# Values estimated by a neural network for real and hypothetical materials (not simulated directly)

## Ge₉O₁₇ [P3₁, No. 144]
ML-r²SCAN results
shear modulus G: 38.3 GPa

## BiPoNbO₆ [P2₁, No. 4]
ML-r2SCAN+U results
shear modulus G: 43.9 GPa

## Zr₃NbN₄ [Cmmm, No. 65]
ML-r²SCAN results
shear modulus G: 157 GPa

## Ti₃Th₄N₈ [P2/m, No. 10]
ML-r²SCAN results
shear modulus G: 108 GPa

## Mo₂Pb₃WO₁₂ [Cmcm, No. 63]
ML-r²SCAN results
shear modulus G: 44.7 GPa

## HfZrF8 [C2]
ML-r²SCAN results
shear modulus G: 51 GPa

## CaY₂BiSe₂ [Immm, No. 71]
ML-r2SCAN+rVV10 results
shear modulus G: 41.2 GPa

## Zr₁₄Mn₄Bi₃P₄Se₁₅ [I4mm, No. 107]
ML-r2SCAN+rVV10 results
shear modulus G: 47.3 GPa